Estimates, from a fitted model

Columns: ML-estimated refractive index; ML-estimated band gap [electron volts]; ML-estimated characteristic Debye temperature [kelvins]; ML-estimated shear modulus [GPa]; ML-estimated atomic volume [Å^3]
Cs2Co2(CrO4)3: 1.96 1.55 260 17.1 16.90
La₆AgBC₁₁N₂₀: 2.06 3.62 350 29.6 14.41
KYFe6P2O16: 2.03 2.23 510 53 11.86
Rb₂CuBr₄H₄O₂: 1.71 2.60 170 7.1 20.3
CeO0.8S1.2: 2.64 2.01 330 44.3 19.06
Ga₆CoSe₇O₂₅: 1.84 3.84 320 24.5 13.62
RbHgI₃: 2.13 2.55 100 6.5 43.3
Ge₄.₀₀₈Pt₀.₁₁₆₈N₂.₈₀₃₂: 3.19 1.53 400 51 15.66
RbAg(CN)₂: 1.49 4.36 150 6.3 24.9
NiMoO₃F₂: 1.82 2.99 390 38.0 12.72
NaYH₂CO₅: 1.62 6.21 430 26.3 10.77
orthorhombic Cd(NH₃)₂Br₂ (No. 35): 1.75 4.29 230 10.4 13.56
K₂BaS₂O₁₄H₁₂: 1.48 6.84 300 10.5 11.45
N2H8SeCl6: 1.76 3.25 220 5.2 15.01
Nd3AgS3F4: 2.26 2.82 310 42.8 17.63
ordered K₁.₅Na₁.₅AlF₆: 1.35 10.20 420 25.3 13.61
P2Ga2As2SiZn: 3.19 1.98 390 50 20.8
BH₄MnF₃: 1.43 6.11 350 13.1 9.99
Ba₂ZnH₄N₂Cl₄: 1.71 5.11 220 12.3 18.75
Fe₁.₀₅Mn₀.₀₁Si₀.₅₇₆Ti₀.₃₈₄H₆O₆: 1.75 2.59 510 29.8 8.21
SrMnFe0.92Co0.08BiO6: 2.61 1.52 370 61 12.12
K₀.₉₄Li₀.₀₆GaSnO₄: 1.71 4.03 340 30.4 15.55
Ba₀.₈Sr₀.₂F₂: 1.47 10.25 300 26.9 18.88
RbSbV₂O₈: 1.88 2.62 320 23.4 16.04
NaAlGeH₂O₅: 1.58 5.68 480 32.4 11.12
SrBiF₅: 1.64 5.09 280 28.6 14.55
KTiAlO₄: 1.67 5.08 420 28.2 15.73
HgCu₂Br₄: 2.18 2.19 130 8.8 26.7
TiBi2O5: 2.40 3.09 300 40.6 14.52
BrLiO3: 1.71 5.66 320 19.4 13.27
Rb₂NiW₂O₁₄H₁₂: 1.66 3.72 290 14.1 11.34
KCuBr₃: 1.87 1.83 140 6.8 28.3